Estimates, from a fitted model

For each compound: ML-estimated room-temperature thermal conductivity [W/(m K)]; ML-estimated Debye temperature [kelvins]; ML-estimated energy of formation [eV atom⁻¹]; ML-estimated average atomic volume [Å³]
Ca1.008Mg0.1968Sr0.7872Fe0.005Mn0.003C2O6 2.55 460 -2.5 11.91
HgTeO4 4.00 263 -0.9 13.23
Pr5As2S10Cl 0.86 267 -1.8 23.8
Ba0.13Cd0.87F2 1.65 300 -2.7 13.80
Ba4GeSe4 0.81 201 -1.9 33.6
CaMnTe2 2.11 205 -1.2 30.0
CoTi2Te5 1.48 200 -0.64 24.3
TlLi9Te5 (R-3c, #167) 1.47 230 -1.0 23.6
PrY4BiSe9 0.65 238 -1.8 25.4
Sr2Nd6Hf6O23 1.77 442 -3.8 13.92
Dy6MnGe2S14 1.15 288 -1.7 21.0
NaFe3Se3Cl22 1.09 170 -0.80 26.8
Zn3Si2S0.03Te5.97 2.05 186 -0.36 29.0
CaAg2SiO4 1.59 283 -2.1 13.24
K3RhF6 1.34 295 -2.6 16.51
GdBi2Te4I 0.64 156 -0.67 34.3
CeSbTe2O 0.73 179 -1.6 26.3
LiAlS2 10.4 420 -1.5 19.69
LiLa(CO3)2 (Pmc21, #26) 2.29 438 -2.4 11.35
Ca3Al4O9 (Cmm2) 4.42 565 -3.4 13.38
Mg2YbAs2 3.57 309 -1.1 23.1
PbC0.2Hf0.8O3 (P4mm) 1.34 297 -2.5 14.19
KCl0.95O0.05 3.36 229 -2.2 30.6
Na3SnP7 1.75 308 -0.35 22.7
CsCo2Sb2 8.3 200 -0.25 25.4
Eu3Al2Ge2S10 1.50 277 -1.5 23.3
Ni2Si0.04Sn0.96P 28.9 342 -0.44 14.42
Sc0.06Ga0.94N (P63mc) 28.7 609 -0.78 11.71
Tm4S3 (Pnnm) 13.0 275 -1.9 21.8
RbY0.71Lu0.29F4 (I41/a, #88) 1.98 278 -4.0 16.90
KSbTe2 0.80 163 -0.56 35.5
Dy5GaS9 1.39 289 -2.1 22.1